Estimated by a model fitted to DFT

According to ML-predicted r2SCAN, the Se_As–V_As complex with charge -2 in AlAs in F-43m (zinc-blende) has a rate-limiting migration barrier of 2.94 eV.

At the ML-estimated r2SCAN level, N_int with charge -3 in bixbyite In2O3 shows a migration barrier of 2.08 eV.

According to surrogate r2SCAN, the interstitial Mo atom [+4] in tetragonal SrTiO3 has a migration barrier of 2.45 eV.

According to ML-estimated HSE06, Pd migration by the interstitial mechanism in La2O3 in P-3m1 (hexagonal, charge +2) has a migration enthalpy of 1.12 eV.

At the ML-r2SCAN level, vacancy-assisted Zr on Pt sites (with V_Pt) in Pt in Fm-3m (fcc) shows a diffusion barrier of 1.53 eV.

At the ML-estimated HSE06 level, vacancy-mediated nitrogen diffusion in SiC in P63mc (4H, on Si's site, paired with a vacancy of Si, charge +2) shows a migration energy of 7.39 eV.

At the ML-estimated r2SCAN level, the interstitial W atom carrying total charge +2 in anatase TiO2 shows a diffusion barrier of 1.82 eV.

At the surrogate r2SCAN level, the interstitial Ti atom, q = +4 in wurtzite BeO shows a long-range migration barrier of 2.29 eV.

At the ML-r2SCAN level, Cl migration by the vacancy mechanism in AlN in P63mc (wurtzite, on N's site, paired with a vacancy of N, charge +3) shows a migration enthalpy of 4.65 eV.

At the ML-r2SCAN level, the interstitial S atom with charge +1 in SiGe, ordered as zinc blende (the real alloy is random) shows a hopping barrier for long-range diffusion of 1.3 eV.

According to surrogate r2SCAN, the W interstitial in charge state 0 in YOF in R-3m (rhombohedral) has a migration barrier of 1.76 eV.

According to ML-HSE06, O atom at an interstitial site in charge state 0 in diamond has a long-range migration barrier of 3.69 eV.

At the ML-r2SCAN level, interstitial Fe diffusion in GaAs in F-43m (zinc-blende, charge +2) shows an activation energy for migration of 0.56 eV.

At the ML-r2SCAN level, Pd in interstitial configuration carrying total charge +1 in GeO2 in P3121 (α-quartz) shows a migration barrier of 0.49 eV.

At the estimated HSE06 level, interstitially diffusing I with charge -1 in orthorhombic YF3 shows a rate-limiting migration barrier of 0.93 eV.

At the ML-r2SCAN level, the K_Ga-V_Ga pair in charge state -5 in GaP (zinc-blende) shows a kinetic barrier to long-range diffusion of 2.36 eV.